# Neural-network predictions for known or invented materials

crystal & symmetry & functional & cohesive energy [eV/atom] \\
\hline
TaFe₉As₃ & Ama2 & ML-DFT (r2SCAN) & 4.6 \\
KHf₁₂N₁₅ & P6̄2m & ML-DFT (r2SCAN) & 7.1 \\
Ca₅MoOsO₁₂ & C2/c & ML-DFT (r2SCAN) & 5.6 \\
ScRh₃O₆ & Pnma & ML-DFT (r2SCAN) & 5.4 \\
ordered HgSe₀.₇₅S₀.₂₅ & R3m & ML-DFT (r2SCAN) & 1.8 \\
Ce2Si2BN & Cm & ML-r2SCAN+rVV10 & 5.9 \\
ZrCd7 & Fm-3m & ML-DFT (r2SCAN) & 1.8 \\
Y₅ScFe₁₂Os₆Si₁₂ & R3̄m & ML-DFT (r2SCAN) & 5.7 \\
ZnHf2Ti4N6 & R3m & ML-DFT (r2SCAN) & 6.4 \\
YPdAgSi₂ & I4̄m2 & ML-DFT (r2SCAN) & 4.8 \\
Rb2Ra2O3 & I213 & ML-r2SCAN+rVV10 & 3.8 \\
Ge₃₂SbS₃₁ & Pm3̄m & ML-DFT (r2SCAN) & 3.6 \\
Mn₂Pt₉Bi & P4/mmm & ML-DFT (r2SCAN) & 5.3 \\
Ti₆NbGe₂ & P6̄2m & ML-DFT (r2SCAN) & 5.1 \\
AgNb(TaO₄)₂ & P3̄m1 & ML-DFT (r2SCAN) & 6.6 \\
HfPdAg & I4mm & ML-DFT (r2SCAN) & 4.9 \\
CoNi₂Cu₄ & R3̄m & ML-DFT (r2SCAN) & 4.2 \\
Cr₂AsS₃ & C2/m & ML-DFT (r2SCAN) & 3.8 \\
Cu₆Sn₂Ru₆RhAu & P4̄2m & ML-DFT (r2SCAN) & 4.7 \\
CoCu₅Ag₂ & I4/mmm & ML-DFT (r2SCAN) & 3.6 \\
AlGa₆Co & P2/m & ML-DFT (r2SCAN) & 3.2 \\
C₁₂H₂₄CdN₁₀O₁₀ & P1̄ & ML-r2SCAN+rVV10 & 4.5 \\
Li₄NiSn₂S₇ & C2 & ML-DFT (r2SCAN) & 3.7 \\
Cs₂TeBrClF₄ & P2₁/c & ML-DFT (r2SCAN) & 3.3 \\